Estimated by a model fitted to DFT

Q: What does ML-HSE06 give for the magnesium–zirconium complex (Mg_Ti–Zr_Ti) in tetragonal TiSrO3 (remark: shallow levels aren't counted)?
A: The transition level (2-/0) above E_v is 0.76 eV.

Q: What does ML-estimated HSE06 give for Mg on C's site next to interstitial vanadium (V, which isn't a vacancy) in C (space group Fd-3m) (remark: shallow levels aren't counted)?
A: The acceptor level (1-/0) above E_v is 3.66 eV.

Task: estimate the ML-HSE06 result for In on C's site next to P on C's site in 4H-SiC (space group P63mc) (remark: shallow levels aren't counted).
Answer: donor level (0/1+) above E_v 1.31 eV

Task: estimate the ML-predicted HSE06 result for the carbon–vacancy complex (C_Be–V_Be) in wurtzite BeO (space group P6_3mc) (remark: shallow levels aren't counted).
Answer: transition level (4-/2-) above E_v 8.36 eV

Task: estimate the ML-estimated HSE06 result for the carbon–antimony complex (C_Hf–Sb_Hf) in zircon-type HfSiO4 (remark: shallow levels aren't counted).
Answer: transition level (1-/1+) above E_v 3.99 eV

Task: estimate the surrogate HSE06 result for the chromium–hydrogen complex (Cr_i–H_i) in ferroelectric orthorhombic HfO2 (remark: shallow levels aren't counted).
Answer: transition level (4+/5+) above E_v 1.14 eV

Q: What does ML-HSE06 give for the nitrogen–iron complex (N_O–Fe_i) in α-quartz SiO2 (space group P3_221) (remark: shallow levels aren't counted)?
A: The donor level (0/1+) above E_v is 3.72 eV.

Q: What does ML-estimated HSE06 give for the sulfur–oxygen complex (S_O–O_i) in beta-Ga2O3 (remark: shallow levels aren't counted)?
A: The transition level (2-/0) above E_v is 3.34 eV.

Q: What does estimated HSE06 give for Br on Te's site next to Sc on Cd's site in zinc-blende CdTe (space group F-43m) (remark: shallow levels aren't counted)?
A: The transition level (0/2+) above E_v is 1.38 eV.

Q: What does ML-HSE06 give for the chlorine–manganese complex (Cl_Sb–Mn_i) in GaSb (remark: shallow levels aren't counted)?
A: The double donor level (1+/2+) above E_v is 0.09 eV.

Task: estimate the surrogate HSE06 result for the copper–potassium complex (Cu_i–K_i) in hexagonal La2O3 (remark: shallow levels aren't counted).
Answer: triple donor level (2+/3+) above E_v 1.78 eV

Q: What does estimated HSE06 give for the magnesium–sodium complex (Mg_In–Na_In) in InP (remark: shallow levels aren't counted)?
A: The triple acceptor level (3-/2-) above E_v is 0.83 eV.